Values estimated by a neural network for real and hypothetical materials:

ML-r2SCAN+rVV10 run on Al₂NiSe₄ (I4̄2m) finished: shear sound velocity = 2.3 km s⁻¹
ML-r2SCAN+U run on Al(MnO)2(PO4)2 (P21/c) finished: shear sound velocity = 4.2 km s⁻¹
ML-r2SCAN run on Sn₂₄Mn₈ScY₇ (P6̄m2) finished: shear sound velocity = 2.2 km s⁻¹
ML-r2SCAN run on ZrIn (P4/mmm) finished: shear sound velocity = 2.6 km s⁻¹
ML-r2SCAN run on AuRu₃Hf₂ (P4/mmm) finished: shear sound velocity = 2.6 km s⁻¹
ML-r2SCAN run on Na2F5 (P-1) finished: shear sound velocity = 2.1 km s⁻¹
ML-r2SCAN run on Pt₉Ag₃Ga₅Ti₃Ba (P2₁/m) finished: shear sound velocity = 1.9 km s⁻¹
ML-r2SCAN run on Zn₃Mg₂La (P6/mmm) finished: shear sound velocity = 2.7 km s⁻¹
ML-r2SCAN run on Sc6Te2O (Fm-3m) finished: shear sound velocity = 2.8 km s⁻¹
ML-r2SCAN+rVV10 run on CrHg₃O₆ (P1̄) finished: shear sound velocity = 1.2 km s⁻¹
ML-r2SCAN+rVV10 run on As₄Mn₃ (R3̄m) finished: shear sound velocity = 2.4 km s⁻¹
ML-r2SCAN run on Ni₄Co₂Ga₂BC (P4/mmm) finished: shear sound velocity = 3.1 km s⁻¹
ML-r2SCAN run on PtIrLaSi₂ (P4/nmm) finished: shear sound velocity = 2.8 km s⁻¹
ML-r2SCAN run on La5Y3In10Ni20O2 (P-62m) finished: shear sound velocity = 2.3 km s⁻¹
ML-r2SCAN run on Nd2Ti2O7 (Fd-3m) finished: shear sound velocity = 4.2 km s⁻¹
ML-r2SCAN+rVV10 run on PtMn₂Se₆ (P3m1) finished: shear sound velocity = 1.8 km s⁻¹
ML-r2SCAN run on SnTi₆Si (P6̄m2) finished: shear sound velocity = 2.6 km s⁻¹
ML-r2SCAN run on Sr2Ge3O8 (Pnn2) finished: shear sound velocity = 2.7 km s⁻¹
ML-r2SCAN run on In₂ScCa (Amm2) finished: shear sound velocity = 2.4 km s⁻¹
ML-r2SCAN run on GeTeO₅ (C2/c) finished: shear sound velocity = 3.3 km s⁻¹
ML-r2SCAN run on Sn₇Pt₅ (Fd3̄m) finished: shear sound velocity = 1.7 km s⁻¹
ML-r2SCAN run on Y9ScAl2 (P4/mmm) finished: shear sound velocity = 2.6 km s⁻¹
ML-r2SCAN run on SrZnSi3O8 (P-1) finished: shear sound velocity = 3.2 km s⁻¹
ML-r2SCAN+U run on Sn₂SrF₆ (R3̄) finished: shear sound velocity = 1.4 km s⁻¹
ML-r2SCAN run on In₃Cr₄Zn₃Al₂P₃ (C2/m) finished: shear sound velocity = 2.9 km s⁻¹
ML-r2SCAN run on MoGe3 (I4/mmm) finished: shear sound velocity = 3.7 km s⁻¹
ML-r2SCAN run on HgMg₃S₄ (P4̄3m) finished: shear sound velocity = 2.3 km s⁻¹
ML-r2SCAN run on Sc₂SrRa₃Sb₂O₁₂ (R3) finished: shear sound velocity = 3.4 km s⁻¹
ML-r2SCAN run on GaIrFeHf (F4̄3m) finished: shear sound velocity = 2.7 km s⁻¹
ML-r2SCAN run on Ti₂SrBaSe₂O₁₂ (P3̄1c) finished: shear sound velocity = 3.1 km s⁻¹
ML-r2SCAN run on K3NaV2O7 (C2221) finished: shear sound velocity = 2.7 km s⁻¹
ML-r2SCAN run on ZrSm₂O₅ (Pnma) finished: shear sound velocity = 3.3 km s⁻¹